Crystal, Space group, Method, Remark, Result
Ti2CoPd9, P-6, ML-r²SCAN, -, shear modulus 74 GPa
tantalum monoboride on gallium nitride (000-1), -, ML-r²SCAN with HSE06 band edges, this method failed a lab check, electron barrier 0.18 eV